Machine-learning estimates, not calculations

{"compound": "bixbyite In2O3", "system": "Lu_In-Mo_In complex", "method": "estimated HSE06", "remark": "shallow levels aren't counted", "+2/+1 charge-state transition energy above the VBM [eV]": 2.34}
{"compound": "monoclinic ZrO2", "system": "substitutional Ag on the Zr sublattice next to a Ba atom occupying a Zr site", "method": "surrogate HSE06", "complex binding energy with E_F at the host's own trapped hole's level [eV]": 0.34}
{"compound": "MgO", "space_group": "Fm-3m", "system": "P atom occupying an O site paired with Sc replacing a Mg atom", "method": "ML-predicted HSE06", "remark": "shallow levels aren't counted", "thermodynamic charge transition level (+1/0) from the valence band [eV]": 2.2}
{"compound": "m-HfO2", "system": "complex of a Be_Hf substitution and substitutional La on the Hf sublattice", "method": "surrogate HSE06", "remark": "shallow levels aren't counted", "+1/0 transition level relative to the CBM (downward) [eV]": 5.2}
{"compound": "wurtzite GaN", "system": "vacancy-assisted O on N sites (with V_N) carrying total charge 0", "method": "ML-HSE06", "rate-limiting migration barrier [eV]": 4.27}
{"compound": "α-Al2O3", "system": "Cd occupying one Al site as a nearest neighbour of O at an interstitial site", "method": "surrogate HSE06", "complex binding energy with E_F at the conduction band's bottom [eV]": -0.39}
{"compound": "germanium", "system": "+1 state of P interstitial", "method": "surrogate r2SCAN", "diffusion barrier [eV]": 0.41}
{"compound": "wurtzite AlN", "system": "Sn-on-Al substitution and Be on the Al sublattice on neighbouring sites", "method": "ML-HSE06", "remark": "shallow levels aren't counted", "position of the 0/-2 level above the VBM [eV]": 4.96}
{"compound": "β-Ga2O3", "system": "Cl interstitial beside Cu replacing a Ga atom", "method": "ML-estimated HSE06", "remark": "shallow levels aren't counted", "ε(0/-1) − E_V [eV]": 2.5}
{"compound": "zinc-blende GaP", "system": "C on P's site next to Na on Ga's site", "method": "ML-estimated HSE06", "binding energy (positive if they attract) (C_P(-1) + Na_Ga(0) → C_P–Na_Ga(-1)) [eV]": 0.53}
{"compound": "silicon", "system": "Cl_Si substitutional defect and Ga occupying one Si site side by side", "method": "ML-predicted HSE06", "binding energy (positive if they attract) (Cl_Si(+3) + Ga_Si(-1) → Cl_Si–Ga_Si(+2)) [eV]": 2.02}
{"compound": "β-Si3N4", "system": "Fe_Si-Zr_Si pair", "method": "surrogate HSE06", "remark": "shallow levels aren't counted", "location of ε(0/-1) above the valence band edge [eV]": 1.28}
{"compound": "SiC", "system": "+1 state of interstitially diffusing Fe, 4H", "method": "ML-estimated r2SCAN", "rate-limiting migration barrier [eV]": 2.35}
{"compound": "A-La2O3", "system": "N on O's site next to Si on La's site", "method": "surrogate HSE06", "remark": "shallow levels aren't counted", "transition level below conduction band (+8/+6) [eV]": 4.8}
{"compound": "zinc-blende GaAs", "system": "nearest-neighbor pair of Ag at a Ga site and Ag at a Ga site", "method": "ML-estimated HSE06", "remark": "shallow levels aren't counted", "ε(-3/-4) − E_V [eV]": 1.35}
{"compound": "CuAu-I ordered InGaAs2", "space_group": "P-4m2", "system": "nearest-neighbor pair of substitutional Re on the Ga sublattice and a C atom occupying an In site, an ordered alloy", "method": "ML-estimated HSE06", "charge-neutral pair binding energy [eV]": 0.19}
{"compound": "tetragonal rutile SnO2", "system": "Si on Sn's site next to interstitial Co", "method": "estimated HSE06", "binding energy, neutral complex from neutral partners [eV]": 0.54}
{"compound": "Hf0.5Zr0.5O2 in hafnia's polar orthorhombic form, with Hf and Zr in alternate (001) planes", "system": "selenium in place of one oxygen atom beside magnesium replacing a hafnium atom", "method": "surrogate HSE06", "binding energy for all-neutral constituents [eV]": 3.3}
{"compound": "HfSiO4", "space_group": "I41/amd", "system": "Al on Hf's site next to Y on Hf's site", "method": "ML-estimated HSE06", "remark": "shallow levels aren't counted", "-1/-2 charge-state transition energy above the VBM [eV]": 1.22}
{"compound": "anatase titanium(IV) oxide", "system": "migration of the vanadium interstitial, q = +3", "method": "ML-predicted HSE06 hybrid DFT", "migration barrier [eV]": 1.27}
{"compound": "sinoite (Si2N2O)", "system": "single N atom replacing O paired with In occupying one Si site at nearest-neighbour distance", "method": "surrogate HSE06", "remark": "shallow levels aren't counted", "0/-1 level, VBM-referenced [eV]": 1.79}
{"compound": "zinc-blende InP", "system": "As on In's site next to interstitial F", "method": "ML-estimated HSE06", "remark": "shallow levels aren't counted", "ε(0/-1) − E_V [eV]": 1.09}
{"compound": "WSe2", "space_group": "P63/mmc", "system": "interstitial S diffusion, bulk 2H, charge +1", "method": "estimated r2SCAN", "kinetic barrier to long-range diffusion [eV]": 0.97}
{"compound": "wurtzite ZnO", "system": "single Cu interstitial directly beside Ta at a site normally held by Zn", "method": "surrogate HSE06", "binding energy of the pair in charge state +3 [eV]": -0.84}
{"compound": "InGaZnO4", "space_group": "P2/m", "system": "nearest-neighbour configuration of Sr substituting for Ga and N substituting for O, an ordered alloy", "method": "ML-HSE06", "binding energy of the +3 complex [eV]": 1.97}
{"compound": "zinc-blende BAs", "system": "nearest-neighbor pair of W in place of one B atom and Si substituting for As", "method": "ML-estimated HSE06", "remark": "shallow levels aren't counted", "+2/+1 thermodynamic level (from VBM) [eV]": 0.8}
{"compound": "2H-MoS2", "space_group": "P63/mmc", "system": "Ba on the Mo site paired with substitutional F on the S sublattice", "method": "estimated HSE06", "charge-neutral pair binding energy [eV]": 2.24}
{"compound": "bulk 2H-WS2", "system": "Nb on W's site next to interstitial Li", "method": "ML-HSE06", "fixed-charge binding energy for Nb_W(-1) + Li_i(+1) → Nb_W–Li_i(0) [eV]": 0.46}